Surrogate-model predictions

Formula, Theory, Remark, Separation work [J/m²]
I4/mcm Zr2Ni(101) on Cmcm Pd3Te2(110), estimated r²SCAN+rVV10, -, 3.84
Y₂BiO₂(103) [I4/mmm]/Mo(111) [Im3̄m], estimated r²SCAN+rVV10, -, 2.1
MoC(112̄0) [P6̄m2]/Re(101̄1) [P6₃/mmc], estimated r²SCAN+rVV10, -, 6.19
TaO₂(110) [P4₂/mnm]/Sn₂S₃(001) [Pnma], estimated r²SCAN+rVV10, this method failed a lab check: work of separation, 0.74
Ti₂C(110) [Fd3̄m]/PtGe₂(010) [Pnnm], estimated r²SCAN+rVV10, -, 3.65
YbHg(100) [Pm3̄m]/LaAlO₃(101̄4) [R3̄c], estimated r²SCAN+rVV10, this method failed a lab check: work of separation, 1.53
Cmc21 WP2(010) on Im-3m Mo(110), estimated r²SCAN+rVV10, -, 3.36
Mo₂N(001) [I4₁/amd]/CdSiAs₂(101) [I4̄2d], estimated r²SCAN+rVV10, this method failed a lab check: work of separation, 1.49
Im-3m Na(100) on Fm-3m KCl(100), estimated r²SCAN+rVV10, this method failed a lab check: work of separation, 0.11
Tc(0001) [P6₃/mmc]/GaN(111)A [F4̄3m], estimated r²SCAN+rVV10, this method failed a lab check: work of separation, 4
Cu(110) [Fm3̄m]/CuSe₂(010) [Pnnm], estimated r²SCAN+rVV10, -, 2.14
LaRu₂(100) [Fd3̄m]/AlInP₂(100) [P4̄m2] [zincblende (110)], estimated r²SCAN+rVV10, this method failed a lab check: work of separation, 2.59
MoS₂(0001) [R3m]/LaAlO₃(0001) [R3̄c], estimated r²SCAN+rVV10, -, 0.38
Ta₂Se(001) [P4/nmm]/Ge(111) [Fd3̄m], estimated r²SCAN+rVV10, this method failed a lab check: work of separation, 0.64
FePt(101) [P4/mmm]/TlSbTe₂(101̄4) [R3̄m], estimated r²SCAN+rVV10, this method failed a lab check: work of separation, 1.78
BaBr₂(100) [Pnma]/Ca₄P₂O(001) [I4/mmm], estimated r²SCAN+rVV10, -, 0.33